ML estimates for materials that may not exist (not first-principles results).

According to ML-r2SCAN, the (01-18) surface of Zr3MoC4 (space group R-3m) has a surface energy of 1.50 J/m^2. According to ML-r2SCAN, an isolated Ga solute atom in tungsten has a solution energy relative to the elemental solute of 0.75 eV.